At the ML-DFT-r2SCAN level, orthorhombic InRbOSe (Cmme) (at a temperature of 300 K) shows a C<sub>V</sub> of 1.5 MJ/(m³ K).
According to ML-r2SCAN+rVV10, monoclinic Ni<sub>2</sub>PtS<sub>6</sub> (nickel platinum sulfide) (C2/m) (at a temperature of 300 K) has a C<sub>V</sub> of 2.0 MJ/(m³ K).
At the ML-DFT-r2SCAN level, tetragonal intermetallic Zr<sub>2</sub>RuPdBi<sub>2</sub> (I-42d) (at a temperature of 300 K) shows a C<sub>V</sub> of 1.8 MJ/(m³ K).
According to ML-r2SCAN+rVV10, orthorhombic Tl<sub>3</sub>NbS<sub>4</sub> (thallium niobium sulfide) (Fdd2) (at a temperature of 300 K) has a C<sub>V</sub> of 1.4 MJ/(m³ K).
According to ML-DFT-r2SCAN, monoclinic Ba<sub>2</sub>Ti<sub>3</sub>O<sub>8</sub> (barium titanium oxide) (P2<sub>1</sub>) (at a temperature of 300 K) has a C<sub>V</sub> of 2.2 MJ/(m³ K).
At the ML-DFT-r2SCAN level, La4PbOSe6 (P63mc) (at 300 K) shows a C<sub>V</sub> of 1.5 MJ/(m³ K).
According to ML-DFT-r2SCAN, tetragonal Rb<sub>2</sub>CuInS<sub>4</sub> (rubidium copper indium sulfide) (I-4) (at a temperature of 300 K) has a C<sub>V</sub> of 1.4 MJ/(m³ K).
According to ML-r2SCAN+rVV10, rhombohedral Bi<sub>2</sub>Se<sub>2</sub>S (R3m) (at a temperature of 300 K) has a C<sub>V</sub> of 1.4 MJ/(m³ K).
According to ML-r2SCAN+rVV10, orthorhombic Mg<sub>2</sub>HgS<sub>3</sub> (magnesium mercury sulfide) (Pnma) (at a temperature of 300 K) has a C<sub>V</sub> of 1.6 MJ/(m³ K).
According to ML-r2SCAN+rVV10, monoclinic Ba<sub>2</sub>SiTe<sub>2</sub>S<sub>2</sub> (P2<sub>1</sub>/m) (at a temperature of 300 K) has a C<sub>V</sub> of 1.2 MJ/(m³ K).
According to ML-r2SCAN+rVV10, tetragonal CuMn<sub>3</sub>Te<sub>4</sub> (copper manganese telluride) (P-4m2) (at a temperature of 300 K) has a C<sub>V</sub> of 1.4 MJ/(m³ K).
According to ML-DFT-r2SCAN, Cu3DyS3 (R-3) (at 300 K) has a C<sub>V</sub> of 2.2 MJ/(m³ K).
According to ML-DFT-r2SCAN, cubic Cs<sub>3</sub>K<sub>3</sub>Ga<sub>2</sub>F<sub>12</sub> (cesium potassium gallium fluoride) (Ia-3d) (at a temperature of 300 K) has a C<sub>V</sub> of 2.0 MJ/(m³ K).
According to ML-DFT-r2SCAN, monoclinic Sc<sub>3</sub>GaN<sub>4</sub> (scandium gallium nitride) (Cm) (at a temperature of 300 K) has a C<sub>V</sub> of 2.4 MJ/(m³ K).
According to ML-r2SCAN+U, trigonal Zn<sub>7</sub>CuO<sub>8</sub> (zinc copper oxide) (P-3) (at a temperature of 300 K) has a C<sub>V</sub> of 2.9 MJ/(m³ K).
According to ML-r2SCAN+U, monoclinic MgNiAl<sub>4</sub>O<sub>8</sub> (magnesium nickel aluminum oxide) (C2/m) (at a temperature of 300 K) has a C<sub>V</sub> of 3.0 MJ/(m³ K).
According to ML-r2SCAN+U, orthorhombic Te<sub>12</sub>FeO<sub>20</sub> (I222) (at a temperature of 300 K) has a C<sub>V</sub> of 2.0 MJ/(m³ K).
According to ML-r2SCAN+rVV10, rhombohedral Ca<sub>2</sub>SeS (R-3m) (at a temperature of 300 K) has a C<sub>V</sub> of 1.6 MJ/(m³ K).
According to ML-DFT-r2SCAN, MgCN2 (R-3m) (at 300 K) has a C<sub>V</sub> of 2.4 MJ/(m³ K).
At the ML-r2SCAN+rVV10 level, triclinic CaCu<sub>2</sub>SnGeTe<sub>4</sub> (P1) (at a temperature of 300 K) shows a C<sub>V</sub> of 1.5 MJ/(m³ K).
According to ML-DFT-r2SCAN, monoclinic LiInW<sub>2</sub>O<sub>8</sub> (lithium indium tungsten oxide) (P2/c) (at a temperature of 300 K) has a C<sub>V</sub> of 2.7 MJ/(m³ K).
According to ML-DFT-r2SCAN, trigonal Mg<sub>11</sub>Nb<sub>2</sub>O<sub>8</sub>F<sub>16</sub> (P3m1) (at a temperature of 300 K) has a C<sub>V</sub> of 3.0 MJ/(m³ K).
At the ML-DFT-r2SCAN level, rhombohedral Sb<sub>2</sub>Se<sub>2</sub>S (R3m) (at a temperature of 300 K) shows a C<sub>V</sub> of 1.5 MJ/(m³ K).
At the ML-DFT-r2SCAN level, monoclinic RbUO<sub>3</sub>F (P2<sub>1</sub>/m) (at a temperature of 300 K) shows a C<sub>V</sub> of 1.9 MJ/(m³ K).
At the ML-r2SCAN+U level, orthorhombic BaLaFe<sub>2</sub>O<sub>5</sub> (barium lanthanum iron oxide) (Pmma) (at a temperature of 300 K) shows a C<sub>V</sub> of 2.6 MJ/(m³ K).
According to ML-DFT-r2SCAN, monoclinic Li<sub>2</sub>Al<sub>2</sub>SnTe<sub>6</sub> (lithium aluminum tin telluride) (C2/m) (at a temperature of 300 K) has a C<sub>V</sub> of 1.4 MJ/(m³ K).
According to ML-r2SCAN+rVV10, Sr2AlSiP (P21/m) (at 300 K) has a C<sub>V</sub> of 1.3 MJ/(m³ K).
According to ML-DFT-r2SCAN, orthorhombic Cs<sub>3</sub>AtO<sub>4</sub> (Imm2) (at a temperature of 300 K) has a C<sub>V</sub> of 1.4 MJ/(m³ K).
According to ML-DFT-r2SCAN, Rb5Pd6Cl15F6 (P21) (at 300 K) has a C<sub>V</sub> of 1.6 MJ/(m³ K).
At the ML-DFT-r2SCAN level, trigonal Sr<sub>9</sub>O<sub>2</sub>F<sub>14</sub> (P-3) (at a temperature of 300 K) shows a C<sub>V</sub> of 2.2 MJ/(m³ K).
According to ML-r2SCAN+rVV10, rhombohedral Ba<sub>3</sub>SmInSe<sub>6</sub> (barium samarium indium selenide) (R-3c) (at a temperature of 300 K) has a C<sub>V</sub> of 1.4 MJ/(m³ K).
According to ML-DFT-r2SCAN, monoclinic AgV<sub>5</sub>S<sub>8</sub> (silver vanadium sulfide) (Cm) (at a temperature of 300 K) has a C<sub>V</sub> of 2.1 MJ/(m³ K).